Approximate values: calculated results with some random noise added.

The approximate HSE06 hybrid DFT value of the binding energy for neutral pair from neutral constituents (> 0 is attractive) for a nearest-neighbor F_i–Sn_In pair in bixbyite In2O3 (remark: F_i can rearrange into a lower defect) is 2.80 eV.
Within approximate HSE06 hybrid DFT, the binding energy for neutral pair from neutral constituents (> 0 is attractive) for P on Si's site next to a vacancy of Zr in ZrSiO4 (I41/amd) (remark: P_Si–v_Zr can rearrange into a lower defect; the host may rearrange around v_Zr(0)) comes to about 4.95 eV.
Modelling a nearest-neighbor N_i–Hf_Al pair in w-AlN with approximate HSE06 hybrid DFT, one finds that the binding energy for neutral pair from neutral constituents (> 0 is attractive) is about 3.99 eV.
In the approximate HSE06 hybrid DFT description of a nearest-neighbor V_O–V_O pair in B4 ZnO, the binding energy for neutral pair from neutral constituents (> 0 is attractive) is about -0.3 eV.
The approximate HSE06 hybrid DFT value of the binding energy for neutral pair from neutral constituents (> 0 is attractive) for a nearest-neighbor F_i–Ca_Hf pair in monoclinic HfO2 (remark: Ca_Hf–F_i(-1) can rearrange into a lower defect; the host may rearrange around Ca_Hf–F_i(-1); Ca_Hf–F_i can rearrange into a lower defect; the host may rearrange around Ca_Hf(0); the host may rearrange around F_i(0); F_i can rearrange into a lower defect) is 0.4 eV.
Property: binding energy for neutral pair from neutral constituents (> 0 is attractive); system: a nearest-neighbor V_O–V_O pair in zircon-type HfSiO4; approximate HSE06 hybrid DFT value: 0.09 eV.
Going by approximate HSE06 hybrid DFT, the binding energy for neutral pair from neutral constituents (> 0 is attractive) for a nearest-neighbor H_i–F_O pair in InGaZnO4 (P2/m, #10, long-range-ordered alloy) should be about -0.2 eV.
The entry for a nearest-neighbor S_O–N_O pair in monoclinic HfO2 (P2_1/c, #14) (remark: a level of N_O–S_O may be missing) records the approximate HSE06 hybrid DFT binding energy for neutral pair from neutral constituents (> 0 is attractive) as 0.49 eV.
